Approximate values from a learned model for possibly hypothetical materials (not calculations).

ML-r2SCAN+rVV10 predicts that amorphous Ta72Hf22Nb4Mg2 oxide (remark: a learned potential made the glass) has a density of 7.74 g/cm³.
ML-DFT (r2SCAN) gives amorphous SiO2/HfO2 with a dipole layer of Ta oxide (10.9×10¹⁴ cations/cm²) (remark: a learned potential made the glass; this method failed a lab check; the HfO2 is largely crystalline) a threshold shift of -0.220 V.